## film of monoclinic MoO2(10-1) on rhombohedral LaCuO2(01-12)
ML-r²SCAN+rVV10 results
remark: this method failed a lab check
work of separation: 1.12 J/m²

## cubic HfTiO4 (I-43m)
ML-HSE06 results
predicted band gap: 5.16 eV